# ML estimates for real and hypothetical materials

| Crystal | Symmetry | Case | Theory | Remark | (+1/0) thermodynamic transition level above the valence band edge [eV] |
|---|---|---|---|---|---|
| Cu₂SiSeS₂ | Imm2 | Sb at the Si position | ML-r2SCAN with HSE06 band edges | further charges may be stable | 0.4 |
| magnesium cadmium selenide MgCdSe₂ | P4̄m2 | vanadium at the Mg position | ML-HSE06 | further charges may be stable | 1.6 |
| scandium aluminum oxide Sc₂Al₄O₉ | Pbam | vacancy on the Al sublattice | ML-HSE06 | further charges may be stable | 1.2 |
| Mg₆SbN₃ | P6₃/mmc | vacancy on the Sb sublattice | ML-DD-RSH-CAM | further charges may be stable | 1.5 |